Properties predicted by machine learning for real and hypothetical materials (not simulated directly):

With ML-HSE06, we obtain for a C substitutional on N (CN) in LaGa3N4 (P3m1, no. 156) (remark: further charges may be stable) a (+/0) charge transition level above the VBM of 0.5 eV.
With ML-r2SCAN with HSE06 band edges, we obtain for Cl on O's site in ScBO3 (R-3c) (remark: further charges may be stable) a (+/0) charge transition level above the VBM of 5.5 eV.
With ML-r2SCAN+rVV10 with HSE06 band edges, we obtain for a Hf substitutional on Se (HfSe) in AlSiSe3 (P-31m, no. 162) (remark: further charges may be stable) a (+/0) charge transition level above the VBM of 1.6 eV.
Calculations on a N substitutional on O (NO) in Ge(SO3)2 (P21/c, no. 14) with ML-HSE06 (remark: further charges may be stable) yield a (+/0) charge transition level above the VBM of 1.5 eV.